ML-r2SCAN+rVV10 with HSE06 band edges predicts that an orthorhombic perovskite LaCrO3 (001)/columbite-type MgNb2O6 (100) junction has a valence offset (film less substrate) of 1.83 eV.

ML-r2SCAN+rVV10 with HSE06 band edges predicts that a hexagonal K3As (0001)/monoclinic Ag2SiS3 (10-1) junction has a valence offset (film less substrate) of 1.98 eV.

ML-r2SCAN+rVV10 with HSE06 band edges gives R-3m Ba3Nb2O8(01-12) on P-3m1 SrZn2As2(10-11) a valence offset (film less substrate) of -4.27 eV.

ML-r2SCAN+rVV10 with HSE06 band edges predicts that a trigonal GeO2 (10-10)/cubic CdTe (111)B junction, fit 2 has a valence offset (film less substrate) of -2.92 eV.

ML-r2SCAN+rVV10 with HSE06 band edges gives a cubic Xe (100)/cubic PbTiO3 (100) junction a valence offset (film less substrate) of -1.98 eV.

ML-r2SCAN+rVV10 with HSE06 band edges predicts that a cubic BaO (100)/cubic spinel ZnAl2S4 (100) junction has a valence offset (film less substrate) of 1.67 eV.

ML-r2SCAN+rVV10 with HSE06 band edges gives P-3m1 HfS2(0001) on I-42d SiO2(001) a valence offset (film less substrate) of 3.19 eV.

ML-r2SCAN+rVV10 with HSE06 band edges predicts that an InSe (0001) [P63/mmc]/cubic KBr (110) junction has a valence offset (film less substrate) of 1.10 eV.

ML-r2SCAN+rVV10 with HSE06 band edges gives a rhombohedral RbNdSe2 (0001)/hexagonal InN (11-20) junction (remark: 4f levels left out) a valence offset (film less substrate) of 1.33 eV.

ML-r2SCAN+rVV10 with HSE06 band edges gives an orthorhombic RuAs2 (010)/monoclinic LaTaO4 (100) junction, fit 3 a valence offset (film less substrate) of 2.50 eV.

ML-r2SCAN+rVV10 with HSE06 band edges gives a tetragonal MnF2 (100)/SiO2 (100) [P41212] junction a valence offset (film less substrate) of 2.20 eV.

ML-r2SCAN+rVV10 with HSE06 band edges predicts that a tetragonal CdAs2 (110)/cubic Si (100) junction has a valence offset (film less substrate) of -0.22 eV.